ML estimates for possibly hypothetical materials.

| crystal | symmetry | system | theory | remark | result |
|---|---|---|---|---|---|
| amorphous Mg68Si23Y9 oxide | - | - | an ML model of a learned potential | - | volumetric mass density 3.15 g/cm3 |
| SrSiP glass (atomic ratio Sr:Si:P = 17:78:5) | - | - | ML-r2SCAN | a learned potential made the glass | formation energy E_f -0.06 eV/atom |
| cubic Al2 Hf4 Ir3 Rh1 | Im-3, no. 204 | - | ML-r2SCAN | - | E_f -0.95 eV/atom |
| Ba0.5Sr0.5Hf0.5Sn0.5O3/BaxCa1−xHfO3 (x = 0.5) heterojunction, (001) orientation, at the in-plane lattice constant of KTaO3 | - | - | an ML model of a dielectric-dependent hybrid with spin–orbit coupling | this method failed a lab check | VBM of Ba0.5Sr0.5Hf0.5Sn0.5O3 relative to Ba0.5Ca0.5HfO3 -0.16 eV |
| orthorhombic GeO2 (germanium(IV) oxide) | Pbcn, no. 60 | F atom occupying an O lattice site | ML-DD-RSH-CAM | further charges may be stable | charge-state transition level (0/+) referenced to the VBM 5.23 eV |
| monoclinic Be3 P4 Zn3 | Pm, no. 6 | - | ML-B3LYP | without LO-TO splitting | maximum zone-center phonon frequency (no LO-TO splitting) 539 cm-1 |
| amorphous Y78Si22 oxide | - | - | ML-r2SCAN+rVV10 | a learned potential made the glass | formation energy E_f -3.68 eV/atom |
| AlxGa1−xSb (x = 0.875)/InxGa1−xAs (x = 0.9375) heterojunction, (001) orientation, at the in-plane lattice constant of GaAs | - | - | ML-HSE06 with spin–orbit coupling | this method failed a lab check | CBM of In0.9375Ga0.0625As relative to Al0.875Ga0.125Sb -0.56 eV |